Estimated by a model fitted to DFT

Crystal & Symmetry & Case & Theory & Remark & Result \\
\hline
Si2N2O & Cmc21 & Sc on Si's site next to interstitial Be & ML-HSE06 & - & pair binding energy for Sc$_{Si}$ (q = -1) + Be$_{i}$ (q = 0) → (Sc$_{Si}$-Be$_{i}$) (q = -1) (positive means attraction) 0.6 eV \\
wurtzite AlN & - & W atom occupying an Al lattice site adjacent to an Y atom occupying an Al lattice site (W$_{Al}$–Y$_{Al}$) & ML-estimated HSE06 & - & pair binding energy for Fermi level at the conduction band minimum (positive means attraction) 0.5 eV \\
cubic Y2O3 & Ia-3 & Si on Y's site next to interstitial Mn & ML-predicted HSE06 & - & pair binding energy for Si$_{Y}$ (q = +1) + Mn$_{i}$ (q = +4) → (Si$_{Y}$-Mn$_{i}$) (q = +5) (positive means attraction) 0.34 eV \\
zinc blende GaP & - & interstitial Mn adjacent to a P self-interstitial (Mn$_{i}$–P$_{i}$) & ML-HSE06 & - & pair binding energy for Fermi level at the conduction band minimum (positive means attraction) 0.94 eV \\
2H-MoS$_{2}$ & - & Mg atom occupying a Mo lattice site adjacent to a Re atom occupying a Mo lattice site (Mg$_{Mo}$–Re$_{Mo}$) & surrogate HSE06 & - & pair binding energy for neutral pair from neutral constituents (positive means attraction) 1.4 eV \\
zircon-type HfSiO$_{4}$ & - & Mg atom occupying a Hf lattice site adjacent to a Mg atom occupying a Si lattice site (Mg$_{Hf}$–Mg$_{Si}$) & surrogate HSE06 & - & pair binding energy for Mg$_{Hf}$ (q = 0) + Mg$_{Si}$ (q = +1) → (Mg$_{Hf}$-Mg$_{Si}$) (q = +1) (positive means attraction) 1.49 eV \\
h-BN & P63/mmc & Cl on N's site next to interstitial Cu & surrogate HSE06 & - & pair binding energy for Cl$_{N}$ (q = 0) + Cu$_{i}$ (q = +1) → (Cl$_{N}$-Cu$_{i}$) (q = +1) (positive means attraction) 2.54 eV \\
diamond-cubic Ge & Fd-3m & As on Ge's site next to interstitial K & surrogate HSE06 & shallow levels aren't counted & (2+/0) charge transition level above the VBM 0.56 eV \\
MgO & Fm$\bar{3}$m, #225 & Ga atom occupying a Mg lattice site adjacent to interstitial C (Ga$_{Mg}$–C$_{i}$) & ML-predicted HSE06 & - & pair binding energy for Ga$_{Mg}$ (q = 0) + C$_{i}$ (q = -2) → (Ga$_{Mg}$-C$_{i}$) (q = -2) (positive means attraction) 1.67 eV \\
InGaZnO$_{4}$ & P2/m, #10 & As atom occupying a Zn lattice site adjacent to a Sn atom occupying an In lattice site (As$_{Zn}$–Sn$_{In}$), atomically ordered alloy & surrogate HSE06 & - & pair binding energy for neutral pair from neutral constituents (positive means attraction) -0.3 eV \\
α-Al$_{2}$O$_{3}$ & - & Br atom occupying an O lattice site adjacent to a Zr atom occupying an Al lattice site (Br$_{O}$–Zr$_{Al}$) & ML-predicted HSE06 & - & pair binding energy for Fermi level in the middle of the gap (positive means attraction) -0.33 eV \\
HfZrO$_{4}$ & Pc, #7 & C atom occupying a Hf lattice site adjacent to a Ge atom occupying a Zr lattice site (C$_{Hf}$–Ge$_{Zr}$), atomically ordered alloy & surrogate HSE06 & - & pair binding energy for C$_{Hf}$ (q = 0) + Ge$_{Zr}$ (q = 0) → (C$_{Hf}$-Ge$_{Zr}$) (q = 0) (positive means attraction) 0.77 eV \\